Estimates, from a fitted model

For each compound: ML-estimated bulk modulus [GPa]; ML-estimated thermal conductivity κ [W/(m K)]; ML-estimated rigidity modulus [GPa]; ML-estimated Debye temperature θ_D [K]
Ta5Si2.9Ge0.1 (P63/mcm), 221, 16, 124, 390
FeAu2C4N4, 22.2, 3.0, 13.7, 200
InTaS4, 42.9, 2.0, 22.9, 230
Zn(BrO3)2, 20.8, 1.7, 14.9, 240
GdNi4P12, 135, 7.4, 84, 520
MnBi2O4, 53, 2.0, 26.4, 240
KSbTe2, 24.1, 0.80, 13.2, 160
Mn2Sb0.92Ge0.08, 58, 3.5, 26.8, 250
CaCsCu2F7 (Fd-3m), 45.4, 1.3, 24.8, 310
LiAlSn, 47.5, 10, 37.7, 370
SeO, 18.6, 3.7, 10.8, 190
Be0.2902Mg0.677Tl0.0416Se0.9912, 56, 2.3, 21.0, 280
InClO, 37.2, 6.3, 22.0, 240
Si9SbH3O21, 52, 3.1, 33.7, 500
PtC2, 183, 51, 100, 380
Al0.5Fe0.5PO4, 55, 4.4, 41.7, 520